Machine-learning estimates, not calculations

| formula | theory | remark | work of separation W_sep [J m-2] |
|---|---|---|---|
| tetragonal W2B(001)/tetragonal BaHI(001) junction | estimated r2SCAN+rVV10 | this method failed a lab check: work of separation | 0.68 |